Neither calculated nor measured, every value below is a machine-learned model's estimate of what the named method would find. Some random noise has been added.

The ML-estimated r2SCAN prediction for the relaxed separation energy per unit area of Rh(001)/monazite-type LaPO4(010) with S at 0.25 monolayer coverage between film and substrate (remark: not checked against measurements) is about 0.1 J/m2.
Method: ML-estimated r2SCAN; property: relaxed interfacial work of separation; structure: Ga(010) deposited over B at a dose of 6.7e14 cm^-2 on Ta-ended tungsten carbide-type TaN(10-11) (remark: not checked against measurements); value: about 2.68 J/m2.
Method: ML-estimated r2SCAN; property: relaxed work of separation; structure: Ni(001) on SrO-ended cubic perovskite-type SrTiO3(001) with 2.6 atoms of F per square nanometre between them (remark: not checked against measurements); value: 0.4 J/m².
For the W(110)/TiSi-ended Ti5Si3(10-11) (Mn5Si3 structure) stack with 1/2 ML of Zr between the layers (remark: not checked against measurements), ML-estimated r2SCAN gives the work of separation as about 3.2 J/m².
Density functional theory with ML-estimated r2SCAN+rVV10 puts the relaxed film-substrate work of separation for the CuAu(101)/Ti-ended aluminium diboride-type TiB2(0001) junction incorporating 4.2e14 Mg atoms per square centimetre (remark: this method has passed no lab check, and failed one on pairs that react) at 3.8 J/m2.
Evaluating the relaxed separation work (lower of the values for leaving the impurity on the film or on the substrate) for the CuAu(101)/FeB-type TiSi(210) boundary decorated with an amount of S equivalent to 0.64 ML (remark: not checked against measurements) with ML-estimated r2SCAN gives about 0.5 J/m2.
Note that the ML-estimated r2SCAN+rVV10 relaxed work of adhesion for an interface holding 8.0 atoms of N per square nanometre between Cr(110) and rock salt-type MgO(110) (remark: this method failed a lab check: a work of adhesion's change between two substrates) is 1.6 J/m².
The ML-estimated r2SCAN work of separation (relaxed separated slabs minus the joined interface, per unit area, with the impurity on its preferred side) for Al(111) on Ti-ended Ti5Si3(0001) (Mn5Si3 structure) with a sheet density of 4.2e14 B atoms per cm² where the two meet (remark: not checked against measurements) is 2.6 J/m2.
